| compound | symmetry | system | functional | ionization potential (IP) [eV] |
|---|---|---|---|---|
| CaBi6O4(VO4)4 | P-1, triclinic | (001)-oriented surface, from the bulk band edges | ML-r2SCAN | 6.5 |
| Ba2NiAlN3 | Cmcm, orthorhombic | (130)-oriented surface, from the bulk band edges | ML-r2SCAN | 2.4 |
| K2SnTe2 | Cmc21 | (001) surface, from the bulk band edges | ML-HSE06 | 4.2 |
| SrH2P2O7 | C2/c | (010) surface, from the bulk band edges | ML-HSE06 | 9.0 |
| CaTh(PO4)2 | Pmmn | (001) surface, from the bulk band edges | ML-r2SCAN | 7.7 |
| CsHgAlSe3 | C2/c, monoclinic | (001)-oriented surface, from the bulk band edges | ML-HSE06 | 5.2 |
| Cs2Ni(SeO4)2·6H2O | P2_1/c, monoclinic | (100)-oriented surface, from the bulk band edges | ML-HSE06 | 7.5 |
| LuS2 | P-1, triclinic | (001)-oriented surface, from the bulk band edges | ML-r2SCAN | 6.2 |
| Na6Mo6SeO20 | P2_1/c, monoclinic | (100)-oriented surface, from the bulk band edges | ML-r2SCAN+U | 5.9 |
| Sr3GeO | C2 | (10-1) surface, from the bulk band edges | ML-r2SCAN+rVV10 | 2.2 |
| HfRhSb | F-43m | (111) surface, from the bulk band edges | ML-HSE06 | 4.5 |
| C16H18NO3P | P-1, triclinic | (001)-oriented surface, from the bulk band edges | ML-r2SCAN | 5.5 |
| Cs2PdH4 | P4_2/mnm, tetragonal | (101)-oriented surface, from the bulk band edges | ML-r2SCAN+rVV10 | 4.2 |
| Zn3CdMo4O16 | C222_1, orthorhombic | (100)-oriented surface, from the bulk band edges | ML-r2SCAN+U | 8.3 |
| KIn(TeO3)2 | Pnma, orthorhombic | (210)-oriented surface, from the bulk band edges | ML-r2SCAN | 6.3 |
| YScAl2O6 | Pmc2_1, orthorhombic | (010)-oriented surface, from the bulk band edges | ML-r2SCAN | 7.2 |
| Lu2HgO4 | C2/m | (311) surface, from the bulk band edges | ML-r2SCAN | 6.1 |
| MnPdTeO6 | P312, trigonal | (2-1-12)-oriented surface, from the bulk band edges | ML-HSE06 | 7.9 |
| Na2CdSiSe4 | I-42m, tetragonal | (102)-oriented surface, from the bulk band edges | ML-r2SCAN+rVV10 | 5.2 |
| BiAsO4 | P21/m | (011) surface, from the bulk band edges | ML-HSE06 | 7.8 |
| Sr2PdO3 | Immm, orthorhombic | (013)-oriented surface, from the bulk band edges | ML-r2SCAN | 3.3 |
| BaMnAsCl | P4/nmm | (112) surface, from the bulk band edges | ML-HSE06 | 4.1 |
| Cs2TlTaO4 | Imm2, orthorhombic | (114)-oriented surface, from the bulk band edges | ML-r2SCAN | 4.7 |
| La2Te3 | C2/m | (131) surface, from the bulk band edges | ML-HSE06 | 5.2 |
| CaNi2F6 | P-31m, trigonal | (10-10)-oriented surface, from the bulk band edges | ML-r2SCAN | 7.5 |
| Zn2ThO4 | C2/c, monoclinic | (010)-oriented surface, from the bulk band edges | ML-r2SCAN+U | 6.2 |
| HgNiO2 | P6_3/mmc, hexagonal | (0001)-oriented surface, from the bulk band edges | ML-r2SCAN | 5.3 |
| Cs2ZrCl4F2 | C2/m | (101) surface, from the bulk band edges | ML-r2SCAN | 7.2 |
| Tl6MoO12 | R-3, rhombohedral | (10-11)-oriented surface, from the bulk band edges | ML-r2SCAN | 6.9 |
| TaVPSO9 | Pbcn, orthorhombic | (100)-oriented surface, from the bulk band edges | ML-r2SCAN+U | 7.3 |
| HfNI | P4_332, cubic | (210)-oriented surface, from the bulk band edges | ML-HSE06 | 5.6 |
| SrCaAsF | P4/nmm, tetragonal | (101)-oriented surface, from the bulk band edges | ML-r2SCAN | 3.2 |